# Output of a DFT surrogate (not calculations)

ML-r2SCAN gives Ni₁₀CrZn₉Te₃ (P4/mmm) an unscreened plasma energy of the conduction electrons of 3.12 eV.
ML-r2SCAN predicts that MnMg₅ (P4/mmm) has an unscreened plasma energy of the conduction electrons of 6.13 eV.